compound & symmetry & functional & energy spacing of the two uppermost valence bands [eV] \\
\hline
triclinic C15Li12Hg6O3Zn & #2 & ML-r2SCAN+rVV10 & 0.173 \\
tetragonal LaCsOSe & #129 & ML-r2SCAN & 0.001 \\
MgSc2S4 & Fd-3m & ML-r2SCAN & 0.001 \\
triclinic Ta2Zr3Hf2ZnO16 & #2 & ML-r2SCAN & 0.046 \\
CsRbLa2Se2O2 & P-1 & ML-r2SCAN & 0.018 \\
triclinic Bi4As2H12Se3 & #2 & ML-r2SCAN & 0.274 \\
TlPb2BiO4 & Cmm2 & ML-r2SCAN+rVV10 & 0.390 \\
trigonal AgGeSbSe3 & #144 & ML-r2SCAN+rVV10 & 0.209 \\